Estimated by a model fitted to DFT

crystal & theory & remark & work of separation W$_{sep}$ [J/m2] \\
\hline
Fm-3m Cu(110)/C2/c GdNbO$_{4}$(010) stack & ML-estimated r²SCAN+rVV10 & this method failed a lab check: work of separation & 1.05 \\
F-43m AlAs(110)/F-43m CdS(100) stack & ML-estimated r²SCAN+rVV10 & - & 1.24 \\
P-6m2 WN(0001) on I4/mcm Mo5Ge3(101) & ML-estimated r²SCAN+rVV10 & - & 5.76 \\
Al(001)/Ta$_{2}$O$_{5}$(110) stack & ML-estimated r²SCAN+rVV10 & this method failed a lab check: a work of adhesion's change between two substrates & 1.09 \\